- Ti2Pt2C (R-3m): ML-r2SCAN total DOS at the Fermi energy 0.462 per eV per atom